* SiP2Se6 (space group R3): ML-r²SCAN and r²SCAN+rVV10 electronic dielectric constant 8.4
* Ag3GeO4 (space group P-43n), neutral point defect V(O), at the O-rich extreme: ML-r²SCAN defect formation energy 1.64 eV
* Fm-3m HoS(100) on top of P-4m2 InGaP2(001) [zincblende (100)]: ML-r²SCAN+rVV10 (remark: this method failed a lab check) work of separation (WoS) 1.39 J/m²
* Li2Al5Co5Se16 (space group I4/mmm), T = 300 K: ML-r²SCAN phonon thermal conductivity of the isotopically pure crystal 6.8 W/m-K
* Fm-3m Pd(111) on C2/c Bi2Ti4O11(100): ML-r²SCAN+rVV10 with HSE06 band edges (remark: this method failed a lab check) Schottky barrier Φ_n 1.03 eV
* SrNi4O8 (space group R-3m): ML-HSE06, on the structure from r²SCAN+U electronic dielectric constant 5.59
* Sn4CaTbTi2N8 (space group C2/m): ML-r²SCAN formation energy -0.77 eV atom⁻¹
* Ba2Bi2MoAuSe6 (space group P21/m): ML-r²SCAN+rVV10 (remark: without LO-TO splitting) maximum zone-center phonon frequency (no LO-TO splitting) 229 cm^-1
* IrPt2Al (space group P6_3/mmc), neutral point defect V(Pt), at the Pt-rich extreme: ML-r²SCAN defect formation energy 1.25 eV
* BaCaIn2Te5 (space group Pmmn): ML-r²SCAN formation energy -1.14 eV atom⁻¹
* amorphous Ti27.7Ba5.3Si2.1O64.9: ML-r²SCAN with HSE06's shift (remark: a learned potential made the glass; this method failed a lab check) estimated E_g (Tauc) 4.18 eV
* NaSr3SiS3 (space group I-43m): ML-HSE06, on the structure from r²SCAN+rVV10 HSE06 electronic dielectric constant 4.84
* Sr2Mg3S5 (space group R-3m), strontium vacancy (V(Sr)) diffusion, ion charge: 2, path: the easiest: ML-r²SCAN on a learned potential's paths migration energy 1.09 eV
* FrRu2P2 (space group Amm2): ML-r²SCAN free-carrier plasma frequency 2.87 eV
* Fm-3m RbCl(110)/P6_3mc CdSe(11-20) heterointerface: ML-r²SCAN+rVV10 with HSE06 band edges valence-band edge of the film above that of the substrate -2.26 eV
* R-3 BaSnF6(11-20) covered by Cmcm CaTi2O4(001): ML-r²SCAN+rVV10 with HSE06 band edges (remark: this method failed a lab check) Schottky barrier Φ_n 0.52 eV